Ir2Ni3Sn (space group P63/mmc) by ML-r2SCAN → E(lowest non-FM order) − E(FM) 3 meV per magnetic atom
Ca5V6P4Pb5O40 (space group Cm) by ML-r2SCAN → E(lowest non-FM order) − E(FM) -1 meV per magnetic atom